Task: estimate the ML-r2SCAN+rVV10 result for amorphous W₀.₇₈B₀.₁₂Si₀.₁O₁.₄₈N₀.₈₃ (remark: a learned potential made the glass).
Answer: Young's modulus E 86 GPa

Task: estimate the ML-r2SCAN with HSE06 band edges result for the GaN(101̄0)–MoRh₃ interface (remark: this method failed a lab check).
Answer: Schottky barrier to the conduction band 1.3 eV

Task: estimate the ML-r2SCAN+rVV10 on a learned potential's paths result for Ge vacancy diffusion in germanium(II) sulfide (R3m, #160) (ion charge: 2, path: the easiest).
Answer: migration energy 1.0 eV

Q: What does ML-r2SCAN meta-GGA give for U₂TiPt₇Au₂ (F4̄3m, #216)?
A: The plasma frequency is 2.3 eV.